Estimated by a model fitted to DFT

With estimated r2SCAN+rVV10, we obtain for the Pm-3m NbIr3(111)/P63/mmc LiO(0001) interface (remark: this method failed a lab check: work of separation) a W_sep of 1.14 J/m^2. Calculations on the R-3m TlBiS2(10-14)/Cmcm CaPtO3(010) interface with estimated r2SCAN+rVV10 yield a W_sep of 1.27 J/m^2. With estimated r2SCAN+rVV10, we obtain for the P4/mmm MnPt(110)/P63/m Si3N4(10-10) interface (remark: this method failed a lab check: work of separation) a W_sep of 2.6 J/m^2. With estimated r2SCAN+rVV10, we obtain for the Fd-3m LuIr2(111)/Fd-3m NdPt2(111) interface a W_sep of 4.72 J/m^2. With estimated r2SCAN+rVV10, we obtain for the Fddd Sc2Se3(001)/F-43m SiGe(110) interface a W_sep of 1.34 J/m^2. With estimated r2SCAN+rVV10, we obtain for the Pm-3m AuZn(100)/P63/mmc Lu(10-11) interface a W_sep of 3.71 J/m^2. With estimated r2SCAN+rVV10, we obtain for the Pnma CoB(001)/Im-3m Ta(100) interface a W_sep of 4.73 J/m^2. With estimated r2SCAN+rVV10, we obtain for Pm-3n V3Sn(100) on P213 RuGe(100) (remark: this method failed a lab check: work of separation) a W_sep of 4.59 J/m^2. Calculations on the P-6m2 NbN(10-10)/Cmmm Nb5B6(010) interface with estimated r2SCAN+rVV10 yield a W_sep of 3.93 J/m^2. With estimated r2SCAN+rVV10, we obtain for the Im-3m Na(100)/P6422 TaSi2(0001) interface a W_sep of 1.05 J/m^2. With estimated r2SCAN+rVV10, we obtain for the Fm-3m CoSi2(111)/R-3m NaScO2(0001) interface (remark: this method failed a lab check: work of separation) a W_sep of 0.77 J/m^2. With estimated r2SCAN+rVV10, we obtain for the Pm-3m RuAl(110)/P41212 SiO2(001) interface (remark: this method failed a lab check: work of separation) a W_sep of 1.78 J/m^2. Calculations on the P63/mmc Ti2AlN(10-10)/R-3m CuInO2(01-12) interface with estimated r2SCAN+rVV10 (remark: this method failed a lab check: work of separation) yield a W_sep of 1.39 J/m^2. Calculations on the Fddd TiGe2(010)/P-3m1 SnSe2(0001) interface with estimated r2SCAN+rVV10 (remark: this method failed a lab check: work of separation) yield a W_sep of 1.2 J/m^2. With estimated r2SCAN+rVV10, we obtain for P-6m2 WC(11-20) on Pnnm PtGe2(110) a W_sep of 3.02 J/m^2. With estimated r2SCAN+rVV10, we obtain for the I4/mcm Co2B(101)/Pnma CaTiO3(001) interface (remark: this method failed a lab check: work of separation) a W_sep of 1.21 J/m^2. With estimated r2SCAN+rVV10, we obtain for the I4/m Hf5Te4(100)/I4/mmm RbAgO(110) interface (remark: this method failed a lab check: work of separation) a W_sep of 0.55 J/m^2. Calculations on Ti(0001) on NiSi2(110) (fluorite structure) with estimated r2SCAN+rVV10 (remark: this method has passed no lab check, and failed one on pairs that react) yield a W_sep of 4.28 J/m^2. With estimated r2SCAN+rVV10, we obtain for the Pnma PdSi(101)/Fm-3m LaH2(110) interface a W_sep of 1.68 J/m^2. Calculations on the Fm-3m NdSe(100)/Pmn21 Ag3PS4(100) interface with estimated r2SCAN+rVV10 (remark: this method failed a lab check: work of separation) yield a W_sep of 1.2 J/m^2. Calculations on R-3m PtCoO2(01-12) on P63/mmc BN(0001) with estimated r2SCAN+rVV10 (remark: this method failed a lab check: work of separation) yield a W_sep of 0.4 J/m^2. Calculations on Nb(110) on NaF(001) (rock salt structure) with estimated r2SCAN+rVV10 (remark: this method failed a lab check: a work of adhesion's change between two substrates) yield a W_sep of 0.45 J/m^2. With estimated r2SCAN+rVV10, we obtain for the F-43m BN(110)/Pnma YAlO3(100) interface a W_sep of 2.08 J/m^2. With estimated r2SCAN+rVV10, we obtain for the P4/nmm ZrSiS(001)/Cmc21 Cs2S3(010) interface (remark: this method failed a lab check: work of separation) a W_sep of 0.31 J/m^2.